- BaCuSeF (P4/nmm), Cu_Ba: ML-hybrid DFT (HSE06) (remark: further charges may be stable) (0/−) level relative to the valence band maximum 0.06 eV
- ZnAs2 (P43212), O_As: ML-r2SCAN with HSE06 band edges (remark: further charges may be stable) (0/−) level relative to the valence band maximum 0.90 eV
- YCuO2 (P63/mmc), H_i: ML-hybrid DFT (HSE06) (remark: further charges may be stable) (0/−) level relative to the valence band maximum 2.13 eV
- Si6Ge2Se6N2O5 (P42/m), V_Ge: ML-r2SCAN with HSE06 band edges (remark: further charges may be stable) (0/−) level relative to the valence band maximum 1.00 eV
- InNbO4 (P2/c), Ni_Nb: ML-DD-RSH-CAM (remark: further charges may be stable) (0/−) level relative to the valence band maximum 2.19 eV
- SrBi2O6 (P-31m), O vacancy: ML-DD-RSH-CAM (remark: further charges may be stable) (0/−) level relative to the valence band maximum 3.68 eV
- Y3AgGeS7 (P63), S_Ag: ML-r2SCAN+rVV10 with HSE06 band edges (remark: further charges may be stable) (0/−) level relative to the valence band maximum 1.29 eV
- FeZr2S4 (Cm), As on Fe's site: ML-hybrid DFT (HSE06) (remark: further charges may be stable) (0/−) level relative to the valence band maximum 0.57 eV
- Ag2In2SeS3 (C2), Mn_In: ML-r2SCAN+rVV10 with HSE06 band edges (remark: further charges may be stable) (0/−) level relative to the valence band maximum 0.61 eV
- PrSi2P6 (Cmc21), V_P: ML-r2SCAN with HSE06 band edges (remark: further charges may be stable; 4f levels left out) (0/−) level relative to the valence band maximum 0.90 eV
- FeCu3O6 (Cmmm), Cu vacancy: ML-hybrid DFT (HSE06) (remark: further charges may be stable) (0/−) level relative to the valence band maximum 0.86 eV
- Cu2ZnSiS4 (Pmn21), Li_Zn: ML-hybrid DFT (HSE06) (remark: further charges may be stable) (0/−) level relative to the valence band maximum 0.12 eV
- Sc2Se3 (C2/m), Ru_Sc: ML-r2SCAN with HSE06 band edges (remark: further charges may be stable) (0/−) level relative to the valence band maximum 0.95 eV
- ZnTe (F-43m), N on Te's site: ML-r2SCAN+rVV10 with HSE06 band edges (remark: further charges may be stable) (0/−) level relative to the valence band maximum 0.07 eV
- RuPSe (P21/c), Cl on Se's site: ML-r2SCAN with HSE06 band edges (remark: further charges may be stable) (0/−) level relative to the valence band maximum 0.63 eV
- orthorhombic AgGaS2, N_S: ML-hybrid DFT (HSE06) (remark: further charges may be stable) (0/−) level relative to the valence band maximum 0.60 eV
- NaCaP (F-43m), P_i: ML-r2SCAN with HSE06 band edges (remark: further charges may be stable) (0/−) level relative to the valence band maximum 1.38 eV
- Mo8Se8S7O (R3), V_Se: ML-r2SCAN+rVV10 with HSE06 band edges (remark: further charges may be stable) (0/−) level relative to the valence band maximum 1.05 eV
- ZnS (F-43m), Li_Zn: ML-r2SCAN with HSE06 band edges (remark: further charges may be stable) (0/−) level relative to the valence band maximum 0.25 eV
- CdS (P3m1), S_Cd: ML-hybrid DFT (HSE06) (remark: further charges may be stable) (0/−) level relative to the valence band maximum 1.72 eV
- Ag10Ge3S11 (P-1), V_S: ML-r2SCAN with HSE06 band edges (remark: further charges may be stable) (0/−) level relative to the valence band maximum 1.52 eV
- BaAgP3O9 (P212121), N on O's site: ML-hybrid DFT (HSE06) (remark: further charges may be stable) (0/−) level relative to the valence band maximum 1.45 eV
- Cu2Al2Te3S (C2), Se_Te: ML-hybrid DFT (HSE06) (remark: further charges may be stable) (0/−) level relative to the valence band maximum 1.97 eV
- SrB2S4 (P21/c), Li_Sr: ML-r2SCAN with HSE06 band edges (remark: further charges may be stable) (0/−) level relative to the valence band maximum 0.56 eV